About these data: all values are estimated by a machine-learned model of the named method and are neither calculated nor measured. Some random noise has been added.

The short answer is that the ML-DFT (r2SCAN) segregation energy per dopant atom for a substitutional S atom at the boundary between Si(110) and a film of Ca5Ge3 (remark: an idealized interface) is -3.31 eV.
Question: For SiO2(001) (α-cristobalite type) coated with Pt(111), with 9.7e14 B atoms per square centimetre at the boundary (remark: this method failed a lab check: a work of adhesion's change between two substrates), what is the work of separation after relaxation in ML-r²SCAN+rVV10? Answer: about 2.8 J/m².
The predicted work of adhesion (energy per area to part the interface into relaxed surfaces, leaving the impurity where the energy is lower) for the Rh(111)/antifluorite-type Li2O(111) junction incorporating O at 6.2 atoms per nm² (remark: not checked against measurements), using ML-DFT (r2SCAN), is about 0.54 J/m².
According to ML-r²SCAN+rVV10, the relaxed work of adhesion for the Ag(001)/C40-type TaSi2(0001) interface after the addition of 3.0e14 Cl atoms per square centimetre (remark: this method has passed no lab check, and failed one on pairs that react) equals 0.7 J/m².
The binding energy for neutral defects (energy released on pairing) for the gold-yttrium pair (Au_i–Y_Zn) in zincblende ZnS (#216), according to ML-hybrid DFT (HSE06), is 1.6 eV.
For the vanadium interstitial adjacent to rhenium incorporated on the indium sublattice in monoclinic InGaZnO4 (IGZO) (P2/m, an ordered alloy), the E_b (neutral defects, isolated defects minus complex) expected from ML-hybrid DFT (HSE06) is 2.4 eV.
We report the ML-DFT (r2SCAN) dopant segregation energy for an interface between Eu and SiGe(001) containing an interstitial Cl atom (remark: an idealized interface) as -7.5 eV.
In ML-DFT (r2SCAN), the interface segregation energy (lowest-energy interface site minus semiconductor bulk site) associated with an interstitial S atom at the interface of EuSi2 (ThSi2 type) on Si(001) (remark: an idealized interface) is -4.3 eV.
Going by ML-r²SCAN+rVV10, the work of separation after relaxation for Cu(111) deposited over 7.4 atoms of F per square nanometre on MoSi-ended A15-type Mo3Si(001) (remark: this method has passed no lab check, and failed one on pairs that react) should be 1.18 J/m².
At the ML-DFT (r2SCAN) level, the interface segregation energy for Ta at an interstitial site in the interfacial region of MgY (relaxed from COD 1539461)/SiGe(001) (remark: an idealized interface) is -1.40 eV.
